Task: estimate the ML-r2SCAN+rVV10 result for amorphous Se₆₀Ge₂₄S₈Te₈ (remark: a learned potential made the glass).
Answer: average coordination number 2.5

Task: estimate the ML-r2SCAN+rVV10 result for amorphous N93H7 at 2.639 g/cm³ (remark: a learned potential made the glass; the potential biases the coordination).
Answer: average coordination number 3.3

Q: What does ML-r2SCAN+rVV10 give for amorphous Si₀.₆₇B₀.₀₄C₀.₂₉ (2.183 g/cm3) (remark: a learned potential made the glass; the potential biases the coordination)?
A: The average coordination number is 3.8.

Q: What does ML-r²SCAN give for amorphous Fe55Nb24B21 (remark: a learned potential made the glass)?
A: The average coordination number is 12.0.

Task: estimate the ML-r²SCAN result for amorphous W₇₇Zr₂₃ (remark: a learned potential made the glass).
Answer: average coordination number 12.8

Q: What does ML-r²SCAN give for amorphous B₄₈Co₂₆Al₂₂Si₄ (remark: a learned potential made the glass)?
A: The average coordination number is 10.4.

Q: What does ML-r2SCAN+rVV10 give for amorphous Ta₈₇As₁₃ (remark: a learned potential made the glass)?
A: The average coordination number is 12.3.

Q: What does ML-r2SCAN+rVV10 give for amorphous Te₄₇Ge₄₁In₁₂ (remark: a learned potential made the glass)?
A: The average coordination number is 3.2.